Estimates from a network trained on simulations.

CaPd6Zn (space group Amm2) / ML-r2SCAN / resistivity times mean free path along worst axis: 18.5 ×10⁻¹⁶ Ω m²
Zr17Zn7BiB (space group P-6) / ML-r2SCAN / resistivity times mean free path along worst axis: 48.5 ×10⁻¹⁶ Ω m²
Ba3Sr2In3 (space group Immm) / ML-r2SCAN / resistivity times mean free path along worst axis: 81 ×10⁻¹⁶ Ω m²
orthorhombic Hf₁₄Fe₃B₄MoW (space group Fmm2) / ML-r2SCAN / resistivity times mean free path along worst axis: 43.6 ×10⁻¹⁶ Ω m²
orthorhombic AuIr₂Ca₆ (space group Immm) / ML-r2SCAN / resistivity times mean free path along worst axis: 42.2 ×10⁻¹⁶ Ω m²
tetragonal MgAu₂Nb (space group P4/mmm) / ML-r2SCAN / resistivity times mean free path along worst axis: 11.9 ×10⁻¹⁶ Ω m²
orthorhombic IrSr₂C (space group Immm) / ML-r²SCAN+rVV10 / resistivity times mean free path along worst axis: 79 ×10⁻¹⁶ Ω m²
hexagonal Zr₂Sc₆Y (space group P6̄m2) / ML-r2SCAN / resistivity times mean free path along worst axis: 65 ×10⁻¹⁶ Ω m²
tetragonal Ga₂Zr₄NiMg (space group P4/mmm) / ML-r2SCAN / resistivity times mean free path along worst axis: 31.2 ×10⁻¹⁶ Ω m²
orthorhombic GaZn₃As (space group Cmcm) / ML-r²SCAN+rVV10 / resistivity times mean free path along worst axis: 55 ×10⁻¹⁶ Ω m²
tetragonal PtRuZn₁₄Al₆Ti₉ (space group P4/mmm) / ML-r2SCAN / resistivity times mean free path along worst axis: 46.6 ×10⁻¹⁶ Ω m²
CaF5In4 (space group P4/mmm) / ML-r2SCAN / resistivity times mean free path along worst axis: 298 ×10⁻¹⁶ Ω m²
orthorhombic La₄Ge₃Pd₉Pt₄ (space group Pmm2) / ML-r2SCAN / resistivity times mean free path along worst axis: 49.2 ×10⁻¹⁶ Ω m²
hexagonal InAgCa (space group P6̄2m) / ML-r2SCAN / resistivity times mean free path along worst axis: 18.8 ×10⁻¹⁶ Ω m²
KCa2As9Pd15 (space group I4/mmm) / ML-r2SCAN / resistivity times mean free path along worst axis: 44.5 ×10⁻¹⁶ Ω m²
orthorhombic Mn₂YC₂ (space group Fddd) / ML-r2SCAN / resistivity times mean free path along worst axis: 35.4 ×10⁻¹⁶ Ω m²
monoclinic SnSc₂SrSe₄ (space group P2/m) / ML-r²SCAN+rVV10 / resistivity times mean free path along worst axis: 54 ×10⁻¹⁶ Ω m²
rhombohedral In₇Au₃Dy (space group R3̄c) / ML-r2SCAN / resistivity times mean free path along worst axis: 42.3 ×10⁻¹⁶ Ω m²
tetragonal Ir₄MnY₂P₃ (space group P4̄m2) / ML-r2SCAN / resistivity times mean free path along worst axis: 49.2 ×10⁻¹⁶ Ω m²
CaZnPd2Al4 (space group Amm2) / ML-r2SCAN / resistivity times mean free path along worst axis: 17.9 ×10⁻¹⁶ Ω m²
tetragonal PtIr₄CrVLa₂ (space group I4̄m2) / ML-r2SCAN / resistivity times mean free path along worst axis: 39.8 ×10⁻¹⁶ Ω m²
orthorhombic Zn₆Au₅Cu (space group Cmmm) / ML-r2SCAN / resistivity times mean free path along worst axis: 10.0 ×10⁻¹⁶ Ω m²
rhombohedral Zn₂InTe (space group R3̄m) / ML-r2SCAN / resistivity times mean free path along worst axis: 24.7 ×10⁻¹⁶ Ω m²
tetragonal Pt₁₆PdCu₃Ga₆ (space group P4/mmm) / ML-r2SCAN / resistivity times mean free path along worst axis: 20.8 ×10⁻¹⁶ Ω m²
ScNbZn6 (space group P4/mmm) / ML-r2SCAN / resistivity times mean free path along worst axis: 17.6 ×10⁻¹⁶ Ω m²
rhombohedral Pt₆Pd₁₁Mg₅Y₂ (space group R3̄) / ML-r2SCAN / resistivity times mean free path along worst axis: 22.4 ×10⁻¹⁶ Ω m²
SrCu3Ge2 (space group C2/m) / ML-r2SCAN / resistivity times mean free path along worst axis: 32.2 ×10⁻¹⁶ Ω m²
orthorhombic AlPd₅Zr₆ (space group Cmmm) / ML-r2SCAN / resistivity times mean free path along worst axis: 16.1 ×10⁻¹⁶ Ω m²
orthorhombic Ga₅Sc₄Ge₆ (space group Cmc2₁) / ML-r2SCAN / resistivity times mean free path along worst axis: 54 ×10⁻¹⁶ Ω m²
tetragonal La₂SC₂ (space group I4/mmm) / ML-r2SCAN / resistivity times mean free path along worst axis: 72 ×10⁻¹⁶ Ω m²
Ba6In2As4N (space group I-42d) / ML-r²SCAN+rVV10 / resistivity times mean free path along worst axis: 261 ×10⁻¹⁶ Ω m²
orthorhombic HfGeN (space group Cmcm) / ML-r2SCAN / resistivity times mean free path along worst axis: 109 ×10⁻¹⁶ Ω m²